Crystal, Method, Remark, Work of adhesion Wad for rigid separation [J m-2]
largely disordered LuNb electrode on a-Al2O3, ML-DFT (r2SCAN), a learned potential made the glass, 4.42
crystalline HfYN2 on amorphous HfO2 with 7 O/nm² between them, ML-DFT (r2SCAN), a learned potential made the glass, 4.07
crystalline Ta3Mo electrode on a-HfO2, ML-DFT (r2SCAN), a learned potential made the glass, 3.22
crystalline InV on amorphous ZrO2, ML-DFT (r2SCAN), a learned potential made the glass, 1.61
GaPb on amorphous Al2O3, ML-DFT (r2SCAN), a learned potential made the glass, 0.32
La3Co electrode on a-ZrO2, ML-DFT (r2SCAN), a learned potential made the glass, 3.58
Ga3Nb electrode on a-Al2O3, ML-DFT (r2SCAN), a learned potential made the glass, 0.68
crystalline NbSnC2 electrode on a-HfO2, ML-DFT (r2SCAN), a learned potential made the glass, 0.97
PdW electrode on a-HfO2, ML-DFT (r2SCAN), a learned potential made the glass, 1.56
"largely disordered IrLu electrode on a-ZrO2, with 4.5 O/nm² at the interface", ML-DFT (r2SCAN), a learned potential made the glass, 4.69
crystalline Nb3TiN4 on amorphous HfO2 with 4.5 O/nm² between them, ML-DFT (r2SCAN), a learned potential made the glass, 4.40
crystalline Mo3WC4 electrode on a-HfSiO4, ML-DFT (r2SCAN), a learned potential made the glass, 0.74
CrSr on amorphous HfO2 with 4.5 O/nm² between them, ML-DFT (r2SCAN), a learned potential made the glass, 2.82
crystalline Nb3YN4 electrode on a-Al2O3, ML-DFT (r2SCAN), a learned potential made the glass, 1.56
Nb3Ca on amorphous Al2O3, ML-DFT (r2SCAN), a learned potential made the glass, 2.41
Os3Ni on amorphous SiO2, ML-DFT (r2SCAN), a learned potential made the glass, 0.80